Machine-learning estimates, not calculations

Pm-3m TbMg(100) on Pnnm OsP2(101)
functional: ML-predicted r²SCAN+rVV10
remark: this method failed a lab check: work of separation
work of separation W_sep: 3.55 J m⁻²

PdCu3(100) (Pm-3m)/ZrO2(100) (Pca21) junction
functional: ML-predicted r²SCAN+rVV10
remark: this method failed a lab check: work of separation
work of separation W_sep: 1.31 J m⁻²

RuO2(100) (P42/mnm)/MoO2(10-1) (P21/c) junction
functional: ML-predicted r²SCAN+rVV10
work of separation W_sep: 1.95 J m⁻²

ZrNi3(0001) (P63/mmc)/Si(100) (Fd-3m) junction
functional: ML-predicted r²SCAN+rVV10
remark: this method failed a lab check: work of separation
work of separation W_sep: 3.44 J m⁻²